Compound, Space group, System, Functional, Remark, Result
ScAl2BC3, P1, -, ML-r2SCAN, -, ion-clamped dielectric constant 8.8
NbFePd4, Cmmm, -, ML-r2SCAN, -, intrinsic resistivity at 300 K 16.3 μΩ·cm
Ag2GaCoO4, P-3m1, "v_Ga⁰, gallium chemical potential at its upper limit", ML-r2SCAN, -, defect formation energy 7.63 eV
CsLiTlSb, R3m, -, ML-r2SCAN+rVV10, -, incompressibility 18.2 GPa
V2RhPd2Pt, Pmc21, -, ML-r2SCAN, -, unscreened plasma frequency 2.37 eV
Mg2ZnAsN, P21/m, -, ML-r2SCAN, -, effective mass of electrons 0.43 m_0
a-GaGeSbSe (atomic ratio Ga:Ge:Sb:Se = 8:20:45:27), -, -, ML-r2SCAN with HSE06's shift, a learned potential made the glass; this method failed a lab check, predicted optical band gap (Tauc) 0.33 eV
a-ErScO3/SiGe stack, -, -, ML-r2SCAN with hybrid band edges, a learned potential made the glass; this method failed a lab check; 4f levels left out, electron injection barrier 2.13 eV
VOF3, Cm, -, ML-r2SCAN+rVV10, -, effective mass of holes 9.7 m_0
CoSi(110)/HfS2(0001) interface, -, -, ML-r2SCAN+rVV10 with HSE06 band edges, this method failed a lab check, barrier height ΦBn 0.26 eV
ScPdFe (11-21) surface, P-62m, -, ML-r2SCAN, -, surface formation energy 1.59 J/m2
HfTiSb4O8N4 (101) surface, P2_1, -, ML-r2SCAN, -, surface formation energy 0.86 J/m2
Nb2Ni3Se8, Pbam, "v_Ni, growth conditions most conducive to defect formation", ML-r2SCAN with HSE06 band edges, further charges may be stable, formation energy with the Fermi level at midgap 1.27 eV
CuMg2GaSe4, I-42m, Li_Mg, ML-DD-RSH-CAM, further charges may be stable, (0/-) CTL above the VBM 1.09 eV
Ta3Ti8ZnAu9, Cmmm, -, ML-r2SCAN, -, unscreened plasma frequency 3.32 eV
CrMnP2, Pmn2_1, -, ML-r2SCAN, -, unscreened plasma frequency 2.41 eV